{"compound": "SrLaRhO3", "space_group": "Cc", "method": "ML-DFT (r2SCAN)", "density-of-states mass of conduction electrons [m₀]": 2.65}